ML estimates for known or invented materials (not simulated directly).

With ML-r2SCAN, we obtain for Ga3Ca7N2 (#65) an absorption cross section per unit volume of a small sphere in water from 400 to 700 nm of 17 μm²/μm³.